Machine-learning estimates, not calculations

With ML-estimated HSE06, we obtain for Sc on Ga's site next to interstitial Ni in β-Ga2O3 (C2/m) a binding energy (positive if they attract) (Sc_Ga(0) + Ni_i(+1) → Sc_Ga–Ni_i(+1)) of 0.06 eV.
With surrogate r2SCAN, we obtain for interstitial B, q = +1 in ZrO2 (P42/nmc) (tetragonal) a migration barrier of 1.3 eV.
With surrogate HSE06, we obtain for Zn-site Sn with an adjacent Zn vacancy with charge -2 in ZnTe (F-43m) (zinc-blende) an energy barrier for diffusion (excluding formation) of 1.49 eV.
With surrogate HSE06, we obtain for a complex of a Pd_Si substitution and Sr at a Si site in SiGe, ordered as zinc blende (the real alloy is random) a binding energy (positive if they attract) (Pd_Si(0) + Sr_Si(-1) → Pd_Si–Sr_Si(-1)) of 0.4 eV.
Calculations on the Sn_Hf-Ni_i complex in monoclinic HfO2 (P21/c) with surrogate HSE06 yield a fixed-charge binding energy for Sn_Hf(-2) + Ni_i(-1) → Sn_Hf–Ni_i(-3) of 0.27 eV.
With ML-r2SCAN, we obtain for Si on N moving with a neighbouring V_N in TaN (P-6m2) (WC-type) a migration barrier of 5.3 eV.
Calculations on a single Ge atom replacing In and one Na atom in an interstitial position side by side in bixbyite In2O3 with surrogate HSE06 yield a reaction energy gain for Ge_In(+1) + Na_i(+1) → Ge_In–Na_i(+2) of -0.17 eV.
With ML-HSE06, we obtain for Fe on Zr's site next to interstitial N in HfZrO4 (Pc) (an ordered alloy) a binding energy (positive if they attract) (Fe_Zr(-4) + N_i(-1) → Fe_Zr–N_i(-5)) of -0.11 eV.
With surrogate HSE06, we obtain for the nearest-neighbour pair of a single S atom replacing N and the Cu_B substitutional defect in bulk hexagonal BN (remark: shallow levels aren't counted) a transition level above valence band (+1/0) of 0.83 eV.
Calculations on interstitial Ta, q = +3 in θ-Al2O3 with surrogate r2SCAN yield a migration barrier of 1.75 eV.
With surrogate HSE06, we obtain for a complex of a C_i interstitial and a Li atom at an interstitial site in A-La2O3 (remark: shallow levels aren't counted) a transition level for +1/-1 relative to the VBM of 3.41 eV.
With ML-predicted HSE06, we obtain for Bi on Ge's site next to Zn on Ge's site in α-Ge a binding energy (positive if they attract) (Fermi level at mid-gap) of 0.8 eV.
Calculations on Sc on Mo's site next to interstitial Li in bulk 2H-MoS2 with ML-estimated HSE06 yield a pair binding energy for a Fermi level at mid-gap of 0.89 eV.
Calculations on migration of interstitial rhenium in InP (F-43m) (zinc-blende, charge 0) with ML-estimated r2SCAN yield a long-range migration barrier of 0.96 eV.
Calculations on diffusing Mo interstitials with charge +2 in wurtzite BeO with ML-HSE06 yield a migration enthalpy of 1.74 eV.
Calculations on one Y atom in place of a host Si atom and the Ge-on-Si substitution side by side in alpha-quartz SiO2 (P3221) with ML-predicted HSE06 yield a pair binding energy for a Fermi level at mid-gap of 0.01 eV.
With ML-estimated HSE06, we obtain for palladium on a lattice site neighboring vanadium at an interstitial site in diamond cubic Si (Fd-3m) a binding energy (positive if they attract) (Pd_Si(-1) + vanadium_i(+1) → Pd_Si–vanadium_i(0)) of 1.47 eV.
Calculations on interstitial N atoms with charge -3 in GeO2 (rutile) with ML-r2SCAN yield a diffusion barrier of 1.63 eV.
Calculations on a nearest-neighbor pair of a Si_Cd substitution and a lithium atom occupying a cadmium site in zinc-blende CdTe (F-43m) with ML-estimated HSE06 yield a binding energy for Li_Cd(-1) + Si_Cd(+2) → Li_Cd–Si_Cd(+1) of 0.61 eV.
With estimated HSE06, we obtain for a complex of a missing N atom and a missing O atom in sinoite (Si2N2O) a neutral binding energy of 0.64 eV.
Calculations on the +1 state of substitutional Bi on the C sublattice diffusing with a C vacancy in SiC (F-43m) (3C) with surrogate HSE06 yield a migration barrier of 7.03 eV.
Calculations on P in place of one Ce atom next to an Y_Ce substitution in fluorite CeO2 with ML-estimated HSE06 yield an association energy for P_Ce(+1) + Y_Ce(+1) → P_Ce–Y_Ce(+2) of 0.75 eV.
Calculations on the Mg_B-Sr_B complex in zinc-blende BAs with ML-predicted HSE06 (remark: shallow levels aren't counted) yield a depth of the -1/-2 level below the CBM of 0.47 eV.
Calculations on As substituting for Zn next to Lu on the Zn site in zinc-blende ZnSe with ML-predicted HSE06 (remark: shallow levels aren't counted) yield a transition level below conduction band (+2/+1) of 1.13 eV.